Output of a DFT surrogate for materials that may not exist.

compound, space group, case, functional, surface energy [J/m2]
Zn3Al, "P4/mmm, tetragonal", (1 1 3) surface, ML-PBEsol, 0.84
Ba3ZrNb4O15, Pc, (100) surface, ML-r²SCAN, 0.97